Estimates for ideal, clean interfaces

Calculations on Fd-3m LaRu2(100) on P6/mmm ScB2(11-20) with ML-predicted r²SCAN+rVV10 yield a work of separation (WoS) of 4.2 J/m2.

With ML-predicted r²SCAN+rVV10, we obtain for a P6₃/mmc Cr₂AlC(10-10)/Fm-3m VH₂(110) junction a work of separation (WoS) of 2.7 J/m2.

With ML-predicted r²SCAN+rVV10, we obtain for a Pmc2₁ ScAlN₂(100) [wurtzite (11-20)]/Pnma TcP₃(100) junction a work of separation (WoS) of 2 J/m2.

Calculations on a R-3c LaCuO₃(11-20)/P6₃/mmc Ti₃SiC₂(0001) junction with ML-predicted r²SCAN+rVV10 yield a work of separation (WoS) of 7.6 J/m2.

Calculations on a P6₃/mmc TaS₂(0001)/P6₃mc CdBr₂(0001) junction with ML-predicted r²SCAN+rVV10 (remark: this method failed a lab check: work of separation) yield a work of separation (WoS) of 0.2 J/m2.

With ML-predicted r²SCAN+rVV10, we obtain for a C2/m Pt₃Si(10-1)/R-3m RbNdO₂(10-14) junction (remark: this method failed a lab check: work of separation) a work of separation (WoS) of 1.4 J/m2.

Calculations on a P-3m1 Ta₂C(0001)/Pm-3m FeNi₃(111) junction with ML-predicted r²SCAN+rVV10 yield a work of separation (WoS) of 5.2 J/m2.

Calculations on I4/mmm Gd2BiO2(103) on Fm-3m TiN(100) with ML-predicted r²SCAN+rVV10 yield a work of separation (WoS) of 1.3 J/m2.

Calculations on a Pnma Ni₂Si(101)/Pm-3m YbPd(110) junction with ML-predicted r²SCAN+rVV10 yield a work of separation (WoS) of 2.8 J/m2.

Calculations on a Fm-3m VH₂(111)/Pnnm CuSe₂(010) junction with ML-predicted r²SCAN+rVV10 yield a work of separation (WoS) of 1 J/m2.

Calculations on a Cmc2₁ WP₂(010)/Pna2₁ MgSiN₂(100) junction with ML-predicted r²SCAN+rVV10 (remark: this method failed a lab check: work of separation) yield a work of separation (WoS) of 1.7 J/m2.

With ML-predicted r²SCAN+rVV10, we obtain for Fm-3m Na2Se(111) on P63mc CuI(10-10) a work of separation (WoS) of 0.4 J/m2.

With ML-predicted r²SCAN+rVV10, we obtain for Cmcm Nb2B3(010) on P6/mmm AlB2(0001) a work of separation (WoS) of 4.7 J/m2.

With ML-predicted r²SCAN+rVV10, we obtain for a Pm-3m YB₆(110)/Fm-3m TiN(100) junction a work of separation (WoS) of 2 J/m2.

With ML-predicted r²SCAN+rVV10, we obtain for I41md TaAs(101) on Cmcm ScSi(111) a work of separation (WoS) of 2.4 J/m2.

Calculations on Pnma CoB(110) on Pnma SrCO3(001) with ML-predicted r²SCAN+rVV10 (remark: this method failed a lab check: work of separation) yield a work of separation (WoS) of 1.2 J/m2.

With ML-predicted r²SCAN+rVV10, we obtain for a Pm-3m Rb₃AuO(110)/Pbam Bi₂Al₄O₉(010) junction a work of separation (WoS) of 1.2 J/m2.

With ML-predicted r²SCAN+rVV10, we obtain for a P4/mcc NbTe₄(100)/R-3m TlErS₂(0001) junction (remark: this method failed a lab check: work of separation) a work of separation (WoS) of 0.2 J/m2.

Calculations on a P6₃/mmc Ta₃AlC₂(0001)/Pmc2₁ AlGaN₂(110) [wurtzite (10-10)] junction with ML-predicted r²SCAN+rVV10 (remark: this method failed a lab check: work of separation) yield a work of separation (WoS) of 3.9 J/m2.

Calculations on VN(110) covered by La(001) with ML-predicted r²SCAN+rVV10 (remark: this method has passed no lab check, and failed one on pairs that react) yield an interfacial cleavage energy of 3 J/m2.

Calculations on a Cmcm CaAg(001)/I4/mmm Pa(110) junction with ML-predicted r²SCAN+rVV10 yield a work of separation (WoS) of 2.1 J/m2.

Calculations on Pnma Nb2C(201) on Pm-3m YMg(110) with ML-predicted r²SCAN+rVV10 yield a work of separation (WoS) of 3.2 J/m2.

With ML-predicted r²SCAN+rVV10, we obtain for a Fm-3m Co₂FeAl(110)/Pm-3m NbIr₃(100) junction a work of separation (WoS) of 5.3 J/m2.

Calculations on a R-3m Pt₃Te₄(0001)/P-62m TaN(11-20) junction with ML-predicted r²SCAN+rVV10 yield a work of separation (WoS) of 0.5 J/m2.